ML estimates for materials that may not exist (not simulated directly):

Formula & Method & Remark & n-type SBH [eV] \\
\hline
ML PtS$_{2}$ supported on Ag (100) & ML-r²SCAN+rVV10 with HSE06 band edges & this method failed a lab check & 0.8 \\
ML MoSi$_{2}$N$_{4}$ supported on Td-WTe$_{2}$ & ML-r²SCAN+rVV10 with HSE06 band edges & this method failed a lab check & 0.9 \\
ML WSSe (S side down) supported on Sn (101) & ML-r²SCAN+rVV10 with HSE06 band edges & this method failed a lab check & 0.5 \\
ML WSSe (S side down) supported on Ti$_{3}$C$_{2}$Cl$_{2}$ & ML-r²SCAN+rVV10 with HSE06 band edges & this method failed a lab check & 0.6 \\
monolayer MoSi2N4 on TiC(100) & ML-r²SCAN+rVV10 with HSE06 band edges & this method failed a lab check & 0.8 \\
monolayer Bi2Te3 on Pd(100) & ML-r²SCAN+rVV10 with HSE06 band edges & this method failed a lab check & -0.4 \\
ML ZrS$_{2}$ supported on PtTe & ML-r²SCAN+rVV10 with HSE06 band edges & this method failed a lab check & 0.3 \\
monolayer BiOCl on Hf(0001) & ML-r²SCAN+rVV10 with HSE06 band edges & this method failed a lab check & 0.3 \\